amorphous Ni31Al30Si24Hf15 oxynitride with 48% N by ML-r2SCAN+rVV10 (remark: a learned potential made the glass) → E_form -1.98 eV/atom
melt-quenched amorphous Al₂O₃–Y₂O₃ (73 mol% Al₂O₃, 27 mol% Y₂O₃) by ML-r2SCAN+rVV10 (remark: a learned potential made the glass) → E_form -3.41 eV/atom
amorphous Mo60Mg17Ta23 by ML-DFT (r2SCAN) (remark: a learned potential made the glass) → E_form 0.32 eV/atom
amorphous Sn70Al23Zn7 oxide by ML-r2SCAN+rVV10 (remark: a learned potential made the glass) → E_form -2.03 eV/atom
amorphous Ta63Te18Se19 by ML-r2SCAN+rVV10 (remark: a learned potential made the glass) → E_form -0.27 eV/atom
amorphous Si64W36 oxynitride with 19% N by ML-r2SCAN+rVV10 (remark: a learned potential made the glass) → E_form -2.31 eV/atom
melt-quenched amorphous (PbO)₀.₆₇(GeO₂)₀.₂₂(HfO₂)₀.₁₁ by ML-r2SCAN+rVV10 (remark: a learned potential made the glass) → E_form -1.78 eV/atom
melt-quenched amorphous Ni₄₄Ge₅₆ (at.%, ρ = 2.285 g/cm³) by ML-r2SCAN+rVV10 (remark: a learned potential made the glass) → E_form 0.02 eV/atom
amorphous Nb69Ta19W12 oxide by ML-r2SCAN+rVV10 (remark: a learned potential made the glass) → E_form -2.78 eV/atom
melt-quenched amorphous Ge₄₃Se₂₅S₃₂ (at.%) by ML-r2SCAN+rVV10 (remark: a learned potential made the glass) → E_form -0.19 eV/atom
amorphous Nb49Sb10Te41 by ML-r2SCAN+rVV10 (remark: a learned potential made the glass) → E_form -0.20 eV/atom
amorphous Ge46Zn36Sn11Zr7 oxide by ML-r2SCAN+rVV10 (remark: a learned potential made the glass) → E_form -1.84 eV/atom
melt-quenched amorphous (ZrO₂)₀.₆₂(HfO₂)₀.₂₅(WO₃)₀.₁₃ by ML-r2SCAN+rVV10 (remark: a learned potential made the glass) → E_form -3.43 eV/atom
melt-quenched amorphous GeO₂–HfO₂ (53 mol% GeO₂, 47 mol% HfO₂) by ML-r2SCAN+rVV10 (remark: a learned potential made the glass) → E_form -2.62 eV/atom
a-Fe₅₃Co₂₄Ni₅P₁₈ (at.%) by ML-DFT (r2SCAN) (remark: a learned potential made the glass) → E_form -0.11 eV/atom
melt-quenched amorphous (ZrO₂)₀.₄₈₇(Al₂O₃)₀.₂₅(HfO₂)₀.₂₆₂ by ML-r2SCAN+rVV10 (remark: a learned potential made the glass) → E_form -3.52 eV/atom
melt-quenched amorphous In₁₃Ge₂₀Te₃₈Se₂₉ (at.%) by ML-r2SCAN+rVV10 (remark: a learned potential made the glass) → E_form -0.17 eV/atom
amorphous W64B13P12Si11 oxynitride with 50% N by ML-r2SCAN+rVV10 (remark: a learned potential made the glass) → E_form -1.51 eV/atom
a-W₇₆Pt₆Si₁₈ (at.%) by ML-DFT (r2SCAN) (remark: a learned potential made the glass) → E_form 0.21 eV/atom
amorphous Sr66Al18Hf13La3 oxynitride with 38% N by ML-r2SCAN+rVV10 (remark: a learned potential made the glass) → E_form -2.41 eV/atom
amorphous Hf41Mg38Lu21 oxide by ML-r2SCAN+rVV10 (remark: a learned potential made the glass) → E_form -3.49 eV/atom
melt-quenched amorphous (Ga₂O₃)₀.₃₄₂(BaO)₀.₃₀₉(HfO₂)₀.₁₈₈(SrO)₀.₁₆₁ by ML-r2SCAN+rVV10 (remark: a learned potential made the glass) → E_form -2.70 eV/atom
melt-quenched amorphous Y₁₀Ge₆Te₇₅Se₉ (at.%) by ML-r2SCAN+rVV10 (remark: a learned potential made the glass) → E_form -0.14 eV/atom
amorphous Ti44Bi26Fe23Zr7 oxide by ML-r2SCAN+rVV10 (remark: a learned potential made the glass) → E_form -2.63 eV/atom